ML estimates for known or invented materials (not calculations)

[ML-r2SCAN] amorphous Hg75Mg16Ti9 oxide (remark: a learned potential made the glass): formation energy E_f = -1.4 eV/atom
[ML-r2SCAN] amorphous Sm62Al21Si17 oxide (remark: a learned potential made the glass): formation energy E_f = -3.3 eV/atom